A fitted model's guesses for materials that may not exist (not first-principles results):

Formula & Symmetry & Case & Method & Remark & Result \\
\hline
Ba2F8Ge & C2/m & neutral missing germanium atom, Ge-rich & ML-r2SCAN & - & formation energy 13.10 eV \\
VW4Mo2 & P-1 & - & ML-r2SCAN & - & shear modulus 135 GPa \\
Ag0.5K0.5TaO3/BiYO3, coherently strained to (001)-oriented NdInO3 & - & - & an ML model of a dielectric-dependent hybrid + SOC & this method failed a lab check & hole barrier from the first layer into the second -0.81 eV \\
AlHf2Ni2 & P4/mbm & - & ML-r2SCAN & - & plasma frequency 4.02 eV \\
TiS2 & P-3m1 & interstitial Li & ML-r2SCAN+rVV10 with HSE06 band edges & further charges may be stable & transition level above valence band (+1/0) 0.59 eV \\
TiRuO3 & Cmmm & - & ML-r2SCAN & - & formation energy -2.14 eV/atom \\
Ag2CaCd9 & I41/amd & - & ML-r2SCAN & - & estimated band gap 0.00 eV \\
CoF6Na2Tl & P21/c & - & ML-HSE06 & - & estimated band gap 3.20 eV \\
As14Pd35RuTl7(10-11) surface & R-3 & - & ML-r2SCAN & - & work function 4.46 eV \\
CsNa3HfS4 & P-43m & - & ML-r2SCAN+rVV10 & - & formation energy -1.54 eV/atom \\
CuZn2GaS4 & Pmn21 & - & ML-r2SCAN & - & electronic permittivity by r2SCAN 6.23 \\
ordered Mg0.4Hg0.2Zn0.4Te & I-4m2 & indium on the magnesium site, in the growth that favours it most & ML-r2SCAN+rVV10 with HSE06 band edges & further charges may be stable & formation energy with Fermi level in mid gap 0.20 eV \\
ordered Ba0.5Sr0.5SbO3 & R3 & - & ML-r2SCAN & without LO-TO splitting & highest zone-center phonon 643 cm-1 \\
Co2Ge7La2Sr & Immm & - & ML-HSE06 & - & estimated band gap 0.00 eV \\
RuZn(110) surface & Pm-3m & - & an ML model of the study of adsorption in HSE06 (starting from r2SCAN's structures) & - & adsorption energy of F by HSE06 -0.19 eV \\
fluorite-structured SrF2(111) covered by Rh(001) & - & - & ML-r2SCAN+rVV10 & this method failed a lab check & work of separation 0.62 J/m² \\